Learned estimates of DFT results for real and hypothetical materials (not simulated directly):

When ZnSiP in Cm is calculated with ML-r²SCAN+rVV10, the plasma frequency is 0.7 eV. We ran ML-r²SCAN+rVV10 with HSE06 band edges on Cd(0001) on a Sr-terminated SrZrO$_{3}$(010) substrate and found that its electron barrier is 2.1 eV. When amorphous Si$_{0.58}$Sc$_{0.26}$Mg$_{0.16}$O$_{0.983}$N$_{0.484}$ is calculated with ML-HSE06 hybrid DFT (remark: a learned potential made the glass), the predicted gap with tail states is 4.2 eV. We ran ML-r2SCAN meta-GGA on Cu at infinite dilution in cubic Mo in No. 229 and found that its heat of solution from its element is 1.1 eV. We ran an ML model of a dielectric-dependent hybrid + spin-orbit coupling on KNbO3/SrZrO3 on SrZr0.25Ti0.75O3(001) (remark: this method failed a lab check) and found that its electron barrier from the first layer into the second is 2.6 eV. When a Ta$_{2}$Ni(101) contact on SrS(100) is calculated with ML-r²SCAN+rVV10 with HSE06 band edges (remark: this method failed a lab check), the electron barrier is 0.4 eV. We ran ML-r²SCAN+rVV10 with HSE06 band edges on Ba on La's site in Ba3La2Sb4 in Pnma (remark: further charges may be stable) and found that its transition level above valence band (+1/0) is 0.0 eV. When orthorhombic ZnCo$_{2}$B$_{4}$P in No. 18 is calculated with ML-r2SCAN meta-GGA, the predicted band gap is 0.0 eV. We ran ML-r²SCAN with HSE06 band edges on PdCoO$_{2}$ on top of N-terminated diamond(001) (remark: this method failed a lab check) and found that its electron barrier is 3.4 eV. We ran ML-r2SCAN meta-GGA on monoclinic RbLiCaSO in No. 15 and found that its shear modulus is 22 GPa. When a dilute Se solute in Zr in P63/mmc is calculated with ML-r2SCAN meta-GGA, the heat of solution from its element is -1.2 eV. When monoclinic RbMoO$_{4}$(10-1) in No. 12 (from the bulk band edges) is calculated with ML-r²SCAN+U, the ionization energy is 6.9 eV. We ran ML-r²SCAN+rVV10 on amorphous Ta83Zn17 oxide (remark: a learned potential made the glass) and found that its density is 7.5 g/cm³. We ran ML-r²SCAN, quasi-harmonic to first order on tetragonal Ca$_{6}$Si$_{2}$As$_{2}$Pt$_{7}$Rh$_{7}$ in No. 129 and found that its mean linear thermal expansion at 300 K by r2SCAN is 11 10⁻⁶/K. When P-3m1 MgO2H2(0001) on I4/mmm Bi2O2Te(112) is calculated with ML-r²SCAN+rVV10 with HSE06 band edges, the valence offset (film less substrate) is -2.4 eV. We ran ML-r2SCAN meta-GGA on a crystalline W$_{3}$Cr electrode on ZrO$_{2}$ (remark: a learned potential made the glass) and found that its unrelaxed work of separation is 3.1 J/m².